None of the values below was calculated or measured; each is a machine-learned estimate of what the named method would yield. Some random noise has been added.

The neutral-interstitial binding energy for Co at an interstitial site added to the B2V complex in diamond-cubic germanium, according to ML-HSE06, is 2.9 eV.
At the ML-r2SCAN level, the relaxed work of separation for the interface between Rh(111) and CuAl2-type Ni<sub>2</sub>B(101) containing 8.6 atoms/nm² of S (remark: not checked against measurements) is 1.7 J m⁻².
Here the work of separation (relaxed, with the impurity staying on whichever surface gives the lower energy) for TiN(001) on molybdenum disilicide-type WSi<sub>2</sub>(001) with an amount of O equivalent to 0.40 ML between them (remark: this method has passed no lab check, and failed one on pairs that react) is given by ML-r2SCAN+rVV10 as 2.2 J m⁻².
The relaxed work of separation (impurity left on the energetically preferred surface) for a layer of V(110) on a substrate of K-ended cubic perovskite-type KMgF<sub>3</sub>(001) with N at a dose of 9.6e14 cm^-2 sandwiched between them (remark: this method failed a lab check: a work of adhesion's change between two substrates), according to ML-r2SCAN+rVV10, is 0.66 J m⁻².
In the case of Sr on Ti's site next to interstitial Na in rutile TiO2 (P42/mnm), the E_b (isolated defects minus complex) for neutral pair from neutral constituents from ML-HSE06 is 3.4 eV.
ML-r2SCAN+rVV10 | TiN(001) on WC-ended ζ-Fe2N-type W<sub>2</sub>C(110) with 7.5 O atoms per square nanometre where the two meet (remark: this method has passed no lab check, and failed one on pairs that react) | relaxed separation work | 1.6 J m⁻²
For the interface segregation energy (lowest-energy interface site minus semiconductor bulk site) of an extra Ru atom between lattice sites at the plane of contact between AuAl<sub>2</sub> (fluorite type) and Si(001) (remark: an idealized interface), ML-r2SCAN yields about -2.7 eV.
As for an interstitial Fe atom at the Si(001) face beneath a layer of Pt (fcc) (remark: an idealized interface), the minimum segregation energy (interface minus semiconductor interior, at the most favourable site) with ML-r2SCAN comes out at -1.6 eV.
